Predictions of a model fitted to DFT for real and hypothetical materials (not calculations)

| Crystal | Space group | Method | Result |
|---|---|---|---|
| I$_{2}$Ni$_{3}$Si$_{5}$ | Ibam, no. 72 | ML-r²SCAN | magnetic energy difference ΔE = E$_{other}$ − E$_{FM}$ (lowest-energy other order) -1 meV per magnetic atom |
| Li$_{5}$Gd$_{2}$U$_{2}$N$_{8}$ | Immm, no. 71 | ML-r2SCAN + SOC | spin-orbit-induced spin splitting in the conduction band 0 meV |
| SrAu | Cmcm | ML-r²SCAN | ε$_{2}$^inter(1.5 eV) 11 |
| Sr$_{2}$GaNbO$_{6}$ | Fm$\bar{3}$m, no. 225 | ML-r²SCAN | phonon cutoff frequency 854 1/cm |
| Zr$_{5}$Fe$_{8}$Ge$_{4}$ | P2$_{1}$/m, no. 11 | ML-r²SCAN | imaginary part of the dielectric function at 633 nm 22 |
| magnesium difluoride (MgF$_{2}$) | P6$_{3}$mc, no. 186 | ML-r2SCAN+rVV10 and r2SCAN | highest polar longitudinal optical phonon frequency 636 1/cm |
| Tl2AlF11 | P21/c | ML-r2SCAN shifted to the HSE06 gap | optical birefringence at 589 nm 0.14 |
| SbGaSe$_{2}$ | I$\bar{4}$2d, no. 122 | ML-HSE | estimated minimum direct band gap 1.3 eV |
| Au$_{4}$Pt | I4/m, no. 87 | ML-r²SCAN | ε$_{2}$^inter(1 eV) 16 |
| Sc$_{7}$VSn$_{4}$Ge$_{4}$O$_{4}$ | P4/mmm, no. 123 | ML-r²SCAN | density of electronic states at ε$_{F}$ 0.28 per eV per atom |
| SnHg4F10 | C2/c | ML-r²SCAN | energy offset between the first and second valence bands 0.64 eV |
| Mn$_{3}$Cr$_{4}$NiO$_{16}$ | P6$_{3}$/mcm, no. 193 | ML-r2SCAN+U | splitting between the lowest CB and the next like-spin CB 0.0 eV |